formula & symmetry & theory & Im ε$_{inter}$ at ħω = 0.5 eV \\
\hline
tetragonal Y$_4$SbBiSe$_2$ & I-42m, no. 121 & ML-DFT (r2SCAN) & 17.9 \\
rhombohedral Pd$_3$PtAl$_3$Ge & R3, no. 146 & ML-DFT (r2SCAN) & 13.3 \\
La5Ga2Ge5 & C2/m & ML-DFT (r2SCAN) & 45.0 \\
tetragonal Ba$_2$Cu$_3$GaSi$_4$ & P-4m2, no. 115 & ML-DFT (r2SCAN) & 53 \\
Mg4NiIrSi2 & Fm-3m & ML-DFT (r2SCAN) & 15.9 \\
hexagonal Ti$_2$RuIn$_3$ & P6$_3$/mmc, no. 194 & ML-DFT (r2SCAN) & 43.5 \\
orthorhombic HfB$_2$Au & Pmmn, no. 59 & ML-DFT (r2SCAN) & 36.5 \\
ScRh3Sb & I4mm & ML-DFT (r2SCAN) & 47 \\
trigonal NaSc2SnO2 & P-3m1, trigonal & ML-DFT (r2SCAN) & 16.9 \\
rhombohedral SrPt$_4$Zn$_2$Al & R-3m, no. 166 & ML-DFT (r2SCAN) & 60 \\
hexagonal GeMo$_3$Ag$_3$ & P6$_3$/m, no. 176 & ML-r2SCAN+rVV10 & 43.4 \\
Th2Zn3Ga4Sn & P-4m2 & ML-DFT (r2SCAN) & 90 \\